Approximate values from a learned model (not simulated directly)

Mg2RhGa4Ge2 [I4/mmm, tetragonal] by ML-DFT-r2SCAN => sunlight absorbed by an opaque piece 41.4 %
SrMg2AlSn2 [P-3m1, trigonal] by ML-DFT-r2SCAN => sunlight absorbed by an opaque piece 39.4 %
UPt6Sn [P4/mmm, tetragonal] by ML-DFT-r2SCAN => sunlight absorbed by an opaque piece 43.2 %
LaCa2Ga3 [Cmmm, orthorhombic] by ML-DFT-r2SCAN => sunlight absorbed by an opaque piece 36.6 %
LaAgAs [P-6m2, hexagonal] by ML-DFT-r2SCAN => sunlight absorbed by an opaque piece 58.1 %
AlHf5Zn [P4/mmm] by ML-DFT-r2SCAN => sunlight absorbed by an opaque piece 39.6 %
BaMg6SiSn4Pd7 [Cmme, orthorhombic] by ML-DFT-r2SCAN => sunlight absorbed by an opaque piece 35.8 %
FLaPt2Zn2 [P-3m1] by ML-DFT-r2SCAN => sunlight absorbed by an opaque piece 44.2 %
SrCa2Ge6 [P6/mmm, hexagonal] by ML-DFT-r2SCAN => sunlight absorbed by an opaque piece 40.5 %
NbGa2Co3 [P4/mmm] by ML-DFT-r2SCAN => sunlight absorbed by an opaque piece 45.0 %
Co4MoPt6W [Amm2, orthorhombic] by ML-DFT-r2SCAN => sunlight absorbed by an opaque piece 35.0 %
CaZr2Zn [P4mm, tetragonal] by ML-DFT-r2SCAN => sunlight absorbed by an opaque piece 40.1 %